Estimates for ideal, clean interfaces

At the ML-predicted r²SCAN+rVV10 level, SrTiO3 (100) covered by PbSe (100) shows a work per unit area to separate the interface into two free surfaces of 0.59 J/m^2. According to ML-predicted r²SCAN+rVV10, F-43m TaRuSb(110) on R-3m RbHoSe2(10-14) has a work per unit area to separate the interface into two free surfaces of 1.03 J/m^2. At the ML-predicted r²SCAN+rVV10 level, P-3m1 SrZn2As2(0001) on Cmc21 Si2N2O(110) shows a work per unit area to separate the interface into two free surfaces of 1.3 J/m^2. At the ML-predicted r²SCAN+rVV10 level, Fe (110) on top of Zr-terminated SrZrO3 (101) (orthorhombic perovskite type) (remark: this method failed a lab check: a work of adhesion's change between two substrates) shows a reversible work per unit area to separate the interface into two free surfaces of 1.69 J/m^2. At the ML-predicted r²SCAN+rVV10 level, R-3m Ba2NF(0001) on P42/mnm SnO2(100) shows a work per unit area to separate the interface into two free surfaces of 1.29 J/m^2. According to ML-predicted r²SCAN+rVV10, Sr3Ti2O7 (001) covered by Ir2Si (100) (remark: this method failed a lab check: work of separation) has a work per unit area to separate the interface into two free surfaces of 1.66 J/m^2. At the ML-predicted r²SCAN+rVV10 level, Y (0001) on top of RuSi (110) (caesium chloride type) (remark: this method has passed no lab check, and failed one on pairs that react) shows a reversible work per unit area to separate the interface into two free surfaces of 3.12 J/m^2. At the ML-predicted r²SCAN+rVV10 level, F-43m AlAs(110) on F-43m CdTe(110) shows a work per unit area to separate the interface into two free surfaces of 0.49 J/m^2. At the ML-predicted r²SCAN+rVV10 level, Nb2C (100) covered by HfRu (100) shows a work per unit area to separate the interface into two free surfaces of 5 J/m^2. At the ML-predicted r²SCAN+rVV10 level, C2/m CuAl(11-2) on Fd-3m PrMg2(110) shows a work per unit area to separate the interface into two free surfaces of 2.73 J/m^2. According to ML-predicted r²SCAN+rVV10, I4/mmm RbAgO(110) on Pmc21 AlGaN2(100) [wurtzite (11-20)] has a work per unit area to separate the interface into two free surfaces of 0.64 J/m^2. At the ML-predicted r²SCAN+rVV10 level, ThRh3 (111) covered by Pd2B (101) shows a work per unit area to separate the interface into two free surfaces of 4.12 J/m^2. According to ML-predicted r²SCAN+rVV10, Pm-3m NbIr3(111) on P6/mmm SrAg5(11-21) has a work per unit area to separate the interface into two free surfaces of 2.77 J/m^2. According to ML-predicted r²SCAN+rVV10, Mo2N (101) covered by NbRh3 (100) has a work per unit area to separate the interface into two free surfaces of 4.9 J/m^2. At the ML-predicted r²SCAN+rVV10 level, TiO2 (101) (I4_1/amd) covered by YNbO4 (010) shows a work per unit area to separate the interface into two free surfaces of 0.5 J/m^2. According to ML-predicted r²SCAN+rVV10, RuGa2 (001) covered by Sb2TeSe2 (0001) has a work per unit area to separate the interface into two free surfaces of 0.97 J/m^2.